Machine-learning estimates (not first-principles results)

crystal, space group, system, functional, remark, result
BaScAgSe3 (023), "Cmcm, orthorhombic", from the bulk band edges, ML-HSE, -, ionization energy 4.83 eV
Sr2NiF6, "P-3, trigonal", -, ML-HSE, -, ion-clamped dielectric constant 2.34
InFe2N3, "Cm, monoclinic", -, ML-r²SCAN, without LO-TO splitting, highest optical phonon frequency at Γ 685 cm⁻¹
PoAg3Al5, Cmcm, -, ML-r²SCAN, -, room-temperature resistivity 26.2 micro-ohm cm